Estimates for ideal, clean interfaces

Q: What does estimated r²SCAN+rVV10 give for Fm-3m AcH2(111) on I41/amd TbVO4(100) (remark: this method failed a lab check: work of separation)?
A: The work of separation is 1.5 J/m².

Task: estimate the estimated r²SCAN+rVV10 result for a cubic NiAl(110)/cubic antiperovskite Ca3PN(110) stack (remark: this method failed a lab check: work of separation).
Answer: work of separation 1 J/m²

Task: estimate the estimated r²SCAN+rVV10 result for a tetragonal MgF2(100)/MoSi2-type OsAl2(101) stack.
Answer: work of separation 1.2 J/m²

Q: What does estimated r²SCAN+rVV10 give for a fcc Cu(100)/CsCl-type NdZn(111) stack?
A: The work of separation is 2.7 J/m².

Task: estimate the estimated r²SCAN+rVV10 result for the CoAl(110)–NaF(110) interface (remark: this method failed a lab check: a work of adhesion's change between two substrates).
Answer: work of separation 0.6 J/m²

Q: What does estimated r²SCAN+rVV10 give for Cu3Au(111) on Mo2B(101) (CuAl2 structure) (remark: this method has passed no lab check, and failed one on pairs that react)?
A: The work of separation is 3.5 J/m².

Q: What does estimated r²SCAN+rVV10 give for a cubic Cs2PtCl6(110)/cubic Y2Ti2O7(110) stack?
A: The work of separation is 0.3 J/m².

Task: estimate the estimated r²SCAN+rVV10 result for a fcc Pb(100)/rhombohedral CaPtF6(11-20) stack (remark: this method failed a lab check: work of separation).
Answer: work of separation 1 J/m²

Task: estimate the estimated r²SCAN+rVV10 result for an orthorhombic ScGe(001)/tetragonal Ta2B(211) stack.
Answer: work of separation 3.1 J/m²

Q: What does estimated r²SCAN+rVV10 give for Pm-3m BaZrO3(100) on P4/nmm LaCuOSe(100)?
A: The work of separation is 1.7 J/m².

Q: What does estimated r²SCAN+rVV10 give for an orthorhombic Pt2Ge3(100)/hexagonal Y5Ge3(10-10) stack?
A: The work of separation is 3.3 J/m².

Task: estimate the estimated r²SCAN+rVV10 result for Im-3m Fe(110) on Cmce LaOS(201) (remark: this method failed a lab check: work of separation).
Answer: work of separation 1.8 J/m²

Q: What does estimated r²SCAN+rVV10 give for an orthorhombic SrGa2Te4(010)/rhombohedral MgAl2Se4(0001) stack?
A: The work of separation is 0.2 J/m².

Q: What does estimated r²SCAN+rVV10 give for a tetragonal AgYTe2(101)/α-Mg3Sb2(01-11) stack?
A: The work of separation is 0.5 J/m².

Task: estimate the estimated r²SCAN+rVV10 result for Pnma PdGe(011) on R-3m PtCoO2(0001).
Answer: work of separation 4.1 J/m²

Task: estimate the estimated r²SCAN+rVV10 result for a cubic MgPd(111)/cubic BaF2(111) stack (remark: this method failed a lab check: work of separation).
Answer: work of separation 1.1 J/m²

Task: estimate the estimated r²SCAN+rVV10 result for a cubic TaIr3(100)/monoclinic Co2Al9(001) stack.
Answer: work of separation 6.1 J/m²

Task: estimate the estimated r²SCAN+rVV10 result for P-4m2 HgCdTe2(001) [zincblende (100)] on P63/mmc LiO(10-12).
Answer: work of separation 0.5 J/m²

Q: What does estimated r²SCAN+rVV10 give for the Au(111)–GaN(11−20) interface (remark: this method failed its lab check)?
A: The work of separation is 1.3 J/m².

Q: What does estimated r²SCAN+rVV10 give for a cubic HfN(100)/tetragonal Ba2SnO4(001) stack (remark: this method failed a lab check: work of separation)?
A: The work of separation is 1 J/m².

Task: estimate the estimated r²SCAN+rVV10 result for Pna21 CdP2(100) on Fd-3m MgIn2S4(100).
Answer: work of separation 0.7 J/m²

Q: What does estimated r²SCAN+rVV10 give for P63/mmc NiSb(10-10) on R-3m NaLuS2(10-14) (remark: this method failed a lab check: work of separation)?
A: The work of separation is 0.4 J/m².

Q: What does estimated r²SCAN+rVV10 give for R-3 Pd20Te7(01-12) on Fm-3m CaS(100) (remark: this method failed a lab check: work of separation)?
A: The work of separation is 0.9 J/m².

Task: estimate the estimated r²SCAN+rVV10 result for a cubic MgAu(110)/monoclinic MgWO4(010) stack (remark: this method failed a lab check: work of separation).
Answer: work of separation 0.7 J/m²